Estimates for ideal, clean interfaces

[surrogate r²SCAN+rVV10] TaNi3(010) covered by Nb(111): interfacial work of separation = 5 J/m^2
[surrogate r²SCAN+rVV10] P-3m1 MgBr2(0001) on Pa-3 MgSe2(110): interfacial work of separation = 0.16 J/m^2
[surrogate r²SCAN+rVV10] NbP(001) covered by TiSi(210): interfacial work of separation = 3.65 J/m^2
[surrogate r²SCAN+rVV10] P4/mmm BaNb4O6(001) on Pm-3m Pd3Sn(111): interfacial work of separation = 1.4 J/m^2
[surrogate r²SCAN+rVV10] HfGe2(010) covered by Co2AlSi2(11-20): interfacial work of separation = 2.84 J/m^2
[surrogate r²SCAN+rVV10] TaS2(0001) covered by MoN(10-10): interfacial work of separation = 1.33 J/m^2
[surrogate r²SCAN+rVV10] Nb6C5(11-1) covered by Pt6Si5(001): interfacial work of separation = 3.46 J/m^2
[surrogate r²SCAN+rVV10] Li2S(111) covered by Li2Se(111): interfacial work of separation = 0.91 J/m^2
[surrogate r²SCAN+rVV10] NiAl(110) on YB-ended YB2(11−21) (aluminium diboride structure) (remark: this method has passed no lab check, and failed one on pairs that react): interfacial work of separation = 2.84 J/m^2
[surrogate r²SCAN+rVV10] Cu2GeTe3(101) covered by Sr(10-10): interfacial work of separation = 1.53 J/m^2
[surrogate r²SCAN+rVV10] Fm-3m Ag(100) on Fm-3m NaH(100) (remark: this method failed a lab check: work of separation): interfacial work of separation = 0.71 J/m^2
[surrogate r²SCAN+rVV10] Fm-3m Co2MnSi(111) on P-3m1 CaMg2As2(0001) (remark: this method failed a lab check: work of separation): interfacial work of separation = 1.89 J/m^2
[surrogate r²SCAN+rVV10] Ta2Si(101) covered by Ti2AlN(0001): interfacial work of separation = 4.19 J/m^2
[surrogate r²SCAN+rVV10] Tm2O2S(0001) covered by Cr3Si(100) (remark: this method failed a lab check: work of separation): interfacial work of separation = 2.2 J/m^2
[surrogate r²SCAN+rVV10] Sr(001)/scheelite-structured CaMoO4(001) (remark: this method failed a lab check: a work of adhesion's change between two substrates): interfacial work of separation = 1.05 J/m^2
[surrogate r²SCAN+rVV10] Ga(010) on LaPO4(010) (monazite structure) (remark: this method failed a lab check: a work of adhesion's change between two substrates): interfacial work of separation = 0.51 J/m^2